Output of a DFT surrogate for possibly hypothetical materials:

RhTe2 on an InAlP2(001) substrate | ML-r²SCAN with HSE06 band edges (remark: this method failed a lab check) | electron barrier: 1.31 eV
monoclinic PoI (#12), (001)-oriented surface | ML-r²SCAN+rVV10 | surface energy: 0.13 J/m²
Mg4ZrTi5O16 (Cm), (10-1) surface | ML-r2SCAN meta-GGA | surface energy: 1.11 J/m²
(Y2O3)0.852(WO3)0.148 glass | ML-r2SCAN meta-GGA (remark: a learned potential made the glass) | static dielectric constant: 18.8